| Crystal | Space group | Theory | Room-temperature resistivity [μΩ·cm] |
|---|---|---|---|
| rhombohedral La₂Co₃Ir | R3̄m, No. 166 | ML-r2SCAN meta-GGA | 53 |
| Sr4Sb3 | I-43d | ML-r2SCAN meta-GGA | 144 |
| tetragonal LiSi₆ | P4/nmm, No. 129 | ML-r2SCAN meta-GGA | 22 |
| CaAuGa | P-6m2 | ML-r2SCAN meta-GGA | 19 |
| rhombohedral DyLuSb₂ | R3̄m, No. 166 | ML-r2SCAN meta-GGA | 22 |
| monoclinic Zn₉Mo₇Ru₂N₁₅ | P2₁/m, No. 11 | ML-r2SCAN meta-GGA | 62 |
| rhombohedral CeVS₂ | R3̄m, No. 166 | ML-r2SCAN meta-GGA | 51 |
| orthorhombic Li₂La₂PrAl₃Cu | Pnma, No. 62 | ML-r2SCAN meta-GGA | 149 |
| orthorhombic Th₃TlRu₃Pb | Cmmm, No. 65 | ML-r2SCAN meta-GGA | 51 |
| hexagonal Sr₂AuSi₃ | P6/mmm, No. 191 | ML-r2SCAN meta-GGA | 41 |
| monoclinic Hf₉Co₉Cu₁₀Rh₆ | P2₁/m, No. 11 | ML-r2SCAN meta-GGA | 47 |
| tetragonal Sc₆MgSn | P4/mmm, No. 123 | ML-r2SCAN meta-GGA | 66 |